Approximate values from a learned model for known or invented materials

## Ca2MnNbO6 in P1
ML-r2SCAN results
bandgap calculated with spin–orbit coupling (SOC): 0.75 eV

## monoclinic RbSbY2O6 in Cm
ML-HSE06+D3 results
bandgap calculated with spin–orbit coupling (SOC): 4.93 eV